These calculated values have been blurred a little, so none is exact

Crystal, Case, Method, Binding energy (positive if they attract) (Mg_Hf(0) + Cu_i(+2) → Mg_Hf–Cu_i(+2)) [eV]
baddeleyite-type HfO2, (Cu_i–Mg_Hf) defect complex, approximate HSE06, 0.84